# Properties predicted by machine learning for real and hypothetical materials (not simulated directly)

Ca5Y10Ti8Al10Co12 in C2/m
functional: ML-DFT-r2SCAN
rigidity modulus: 37.7 GPa